Machine-learning estimates, not calculations

ML-estimated hybrid DFT (HSE06) predicts that diffusion of C-site Mn via C vacancies in 3C-carborundum (space group F-43m) (q=-1) has a migration barrier of 4.83 eV.
ML-predicted DFT (r2SCAN) gives Ta_i diffusion in elemental silicon (q=-1) a migration barrier of 2.26 eV.
ML-estimated hybrid DFT (HSE06) predicts that N_i diffusion in rutile stannic oxide (space group P42/mnm) (q=-1) has a migration barrier of 1.48 eV.
ML-predicted hybrid DFT (HSE06) predicts that W_i diffusion in wurtzite beryllia (space group P63mc) (q=+3) has a migration barrier of 2.26 eV.
ML-predicted hybrid DFT (HSE06) gives La migration by the interstitial mechanism in BN (space group P63/mmc) (hexagonal, charge +3) a migration barrier of 0.83 eV.
ML-predicted DFT (r2SCAN) predicts that C migration by the vacancy mechanism in TiN (space group Fm-3m) (rock-salt, on Ti's site, paired with a vacancy of Ti) has a migration barrier of 3.62 eV.
ML-estimated DFT (r2SCAN) predicts that C_i diffusion in indium(III) phosphide (q=-2) has a migration barrier of 1.23 eV.
ML-DFT (r2SCAN) predicts that H_i diffusion in α-quartz germanium oxide (space group P3121) (q=-1) has a migration barrier of 0.67 eV.
estimated DFT (r2SCAN) predicts that F_i diffusion in metallic rhodium has a migration barrier of 0.81 eV.
ML-predicted DFT (r2SCAN) predicts that Si_i diffusion in aluminium arsenide (q=+1) has a migration barrier of 1.05 eV.
ML-DFT (r2SCAN) predicts that I_i diffusion in zinc-blende boron monoarsenide (space group F-43m) (q=+3) has a migration barrier of 2.5 eV.
estimated DFT (r2SCAN) gives interstitial vanadium diffusion in cuprite dicopper oxide (space group Pn-3m) (q=+2) a migration barrier of 0.74 eV.